Surrogate-model predictions

| Crystal | Symmetry | Case | Method | Remark | Result |
|---|---|---|---|---|---|
| c-BN | - | Sb_B-F_i complex | ML-estimated HSE06 | - | binding energy of the 0 complex 1.76 eV |
| c-Si | - | single Cl interstitial with an extra F atom between lattice sites as its nearest neighbour | ML-HSE06 | shallow levels aren't counted | transition level for +2/0 relative to the VBM 0.22 eV |
| rock-salt TaC | - | As(Ta) diffusing via V(Ta) | ML-r2SCAN | - | energy barrier for diffusion (excluding formation) 4.35 eV |
| GaP | F-43m | arsenic migration by the vacancy mechanism, zinc-blende, on P's site, paired with a vacancy of P, charge +1 | ML-predicted HSE06 | - | hopping barrier for long-range diffusion 2.84 eV |
| polar orthorhombic hafnia | Pca2_1, No. 29 | I-on-O substitution next to the vanadium interstitial | ML-DFT-HSE06 | - | binding energy (positive if they attract) (Fermi level at the conduction band's bottom) 0.53 eV |
| alpha-Al2O3 | - | H_i interstitial beside substitutional Se on the O sublattice | surrogate HSE06 | shallow levels aren't counted | +1/-1 ionization level above the VBM 5.65 eV |
| β-Ga2O3 | - | complex of one S atom in place of a host O atom and an extra F atom between lattice sites at nearest-neighbour separation | ML-predicted HSE06 | - | binding energy (attraction positive) for S_O(0) + F_i(-1) → S_O–F_i(-1) 0.25 eV |
| diamond (C) | - | F on C's site next to Mg on C's site | surrogate HSE06 | - | complex binding energy for total charge -1 6.95 eV |
| Hf0.5Zr0.5O2 in hafnia's polar orthorhombic form, with Hf and Zr in alternate (001) planes | - | N_O-Y_Zr complex | ML-predicted HSE06 | - | reaction energy gain for N_O(+4) + Y_Zr(-1) → N_O–Y_Zr(+3) 0.79 eV |
| bulk 2H-MoS2 | - | Ni in interstitial configuration in the +2 charge state | surrogate r2SCAN | - | long-range migration barrier 0.95 eV |
| zinc-blende GaAs | - | silicon replacing an arsenic atom next to substitutional tantalum on the gallium sublattice | ML-estimated HSE06 | - | fixed-charge binding energy (q = -1) 0.1 eV |
| ZrO2 | P21/c | interstitial As atoms with charge +3, monoclinic | surrogate HSE06 | - | migration barrier 3.04 eV |